Surrogate-model predictions

crystal  theory  remark  work of separation [J/m²]
Cmc21 MoP2(111) on P63/m Si3N4(10-10)  estimated r2SCAN+rVV10  this method failed a lab check: work of separation  2.3